These calculated values have been blurred a little, so none is exact

1. sapphire (Al2O3), Ge on Al's site next to a vacancy of Al: approximate HSE06 (remark: Ge_Al–v_Al can rearrange into a lower defect; v_Al can rearrange into a lower defect) binding energy of the pair in charge state -2 1.45 eV
2. β-Ga2O3, V_O defect adjacent to the Hf-on-Ga substitution: approximate HSE06 binding energy (Fermi level at the conduction band's bottom) -1.08 eV
3. baddeleyite-type HfO2, single Al atom replacing Hf adjacent to the Si-on-Hf substitution: approximate HSE06 (remark: the host may rearrange around Al_Hf–Si_Hf(+2); the host may rearrange around Al_Hf(+1)) binding energy when E_F lies at the host's own trapped hole's level 0.74 eV
4. bixbyite In2O3, Ti on In's site next to Zn on In's site: approximate HSE06 binding energy (positive if they attract) (Ti_In(+1) + Zn_In(0) → Ti_In–Zn_In(+1)) 0.02 eV
5. silicon, nearest-neighbour pair of substitutional N on the Si site and an interstitial C atom: approximate HSE06 binding energy at E_F = the conduction band's bottom 2.83 eV
6. SiGe, ordered as zinc blende (the real alloy is random), one H atom in an interstitial position as a nearest neighbour of a vacancy left by a missing Si atom: approximate HSE06 binding energy (positive if they attract) (v_Si(-2) + H_i(-1) → v_Si–H_i(-3)) 1.56 eV
7. hexagonal BN, O on N's site next to O on N's site: approximate HSE06 reaction energy gain for O_N(+1) + O_N(+1) → O_N–O_N(+2) -1.17 eV
8. 4H-SiC in P63mc, substitutional Sc on the Si site adjacent to Mg substituting for Si: approximate HSE06 binding energy (Fermi level at the valence band's top) 0.01 eV
9. rhombohedral LaAlO3, Ca_La-Ca_La pair: approximate HSE06 binding energy of the pair in charge state +1 -0.07 eV
10. Ge-I, P on Ge's site next to interstitial F: approximate HSE06 binding energy in the neutral charge state 1.44 eV
11. hafnon, HfSiO4, P on Si's site next to a vacancy of Hf: approximate HSE06 (remark: P_Si–v_Hf(-5) may not be converged; P_Si–v_Hf can rearrange into a lower defect; v_Hf(-4) may not be converged) charge-conserving binding energy for P_Si(-1) + v_Hf(-4) → P_Si–v_Hf(-5) -0.12 eV
12. zinc-blende AlAs in F-43m, substitutional C on the As sublattice next to a Si_Al substitution: approximate HSE06 neutral binding energy 2.69 eV
13. zinc-blende GaAs, Mg_Ga-Li_i complex: approximate HSE06 defect-pair binding energy for Mg_Ga(-1) + Li_i(+1) → Mg_Ga–Li_i(0) 0.87 eV
14. monoclinic ZrO2, Cl-on-O substitution and the Y_Zr substitutional defect on neighbouring sites: approximate HSE06 binding energy for all-neutral constituents 4.63 eV
15. fluorite CaF2, Y on Ca's site next to a vacancy of F: approximate HSE06 binding energy for all-neutral constituents 0.95 eV